Calculated results with some random noise added

Cadmium hopping via vacancies in ZnTe (space group F-43m) (zinc-blende, on Zn's site, paired with a vacancy of Zn, charge -2) was studied in approximate r2SCAN, where its energy barrier for diffusion (excluding formation) (in all three dimensions) equals 1.39 eV.